Formula & Symmetry & Method & Mean electron effective mass [electron masses] \\
\hline
CsNa₂H₃ & #164 & ML-r2SCAN+rVV10 & 0.48 \\
silver bismuth sulphide (AgBiS₂) & #166 & ML-r²SCAN & 0.244 \\
Mn12H18Cl2N2O2 & P-1 & ML-r2SCAN+rVV10 & 2.8 \\
ZnCr₂O(PO₄)₂ & #62 & ML-r2SCAN+U & 5.4 \\